Surrogate-model predictions

rutile germanium(IV) oxide, C at the O position next to F at the O position by ML-HSE06 => association energy (C_O^{4+} + F_O^{+} ⇌ (C_O–F_O)^{5+}, energy cost of separating the pair) -0.91 eV
germanium-I, substitutional Pd next to an interstitial F atom by ML-HSE06 => association energy (Pd_Ge^{0} + F_i^{+} ⇌ (Pd_Ge–F_i)^{+}, energy cost of separating the pair) 0.55 eV
wurtzite ZnO (space group P63mc), Ga on Zn's site next to interstitial vanadium (V, which isn't a vacancy) by ML-HSE06 => association energy (Ga_Zn^{+} + vanadium_i^{+} ⇌ (Ga_Zn–vanadium_i)^{2+}, energy cost of separating the pair) -0.59 eV
2H-tungsten(IV) selenide, Ga at the W position next to Sr at the W position by ML-predicted HSE06 => association energy (Ga_W^{2-} + Sr_W^{-} ⇌ (Ga_W–Sr_W)^{3-}, energy cost of separating the pair) 0.39 eV